Machine-learning estimates, not calculations

Formula	Functional	Remark	Result
film of NiAl(110) [Pm3̄m] on BiSe₂(101̄) [C2/m]	ML-estimated r2SCAN+rVV10	this method failed a lab check: work of separation	work of interfacial separation 1.53 J m⁻²
Pm-3m PrHg(111) on P63/mmc Ti(0001)	ML-estimated r2SCAN+rVV10	-	work of interfacial separation 2.61 J m⁻²
NbC(110)–Au(001) interface	ML-estimated r2SCAN+rVV10	this method has passed no lab check, and failed one on pairs that react	work of separation (WoS) 2.86 J m⁻²
film of Y₃Ge₄(001) [Cmcm] on TiRe(111) [Pm3̄m]	ML-estimated r2SCAN+rVV10	-	work of interfacial separation 3.76 J m⁻²
I4/mcm Hf2Ge(112) on R-3m MgB9N(0001)	ML-estimated r2SCAN+rVV10	this method failed a lab check: work of separation	work of interfacial separation 3.93 J m⁻²
film of Th(100) [Fm3̄m] on KBr(110) [Fm3̄m]	ML-estimated r2SCAN+rVV10	this method failed a lab check: work of separation	work of interfacial separation 0.39 J m⁻²
film of CoS₂(100) [Pa3̄] on Ni₃S₂(011̄2) [R32]	ML-estimated r2SCAN+rVV10	-	work of interfacial separation 2 J m⁻²
film of Yb(111) [Fm3̄m] on Sc₂C(011̄1) [P3̄m1]	ML-estimated r2SCAN+rVV10	-	work of interfacial separation 1.67 J m⁻²
film of TiO(201) [C2/m] on NbP(101) [I4₁md]	ML-estimated r2SCAN+rVV10	-	work of interfacial separation 2.81 J m⁻²
film of V₃Sn(100) [Pm3̄n] on KLaO₂(101̄4) [R3̄m]	ML-estimated r2SCAN+rVV10	this method failed a lab check: work of separation	work of interfacial separation 1.38 J m⁻²
film of La₃TaO₇(100) [Cmcm] on Cu₂HgGeS₄(001) [I4̄2m]	ML-estimated r2SCAN+rVV10	-	work of interfacial separation 1 J m⁻²
film of As₂Se₃(010) [P2₁/c] on Te(101̄0) [P3₁21]	ML-estimated r2SCAN+rVV10	-	work of interfacial separation 0.32 J m⁻²